# Estimates from a network trained on simulations for real and hypothetical materials (not first-principles results)

ErCuS2 in Pnma, Ni on Cu's site | ML-r2SCAN with HSE06 band edges (remark: further charges may be stable; 4f levels left out) | E(+/0) - E_VBM: 0.71 eV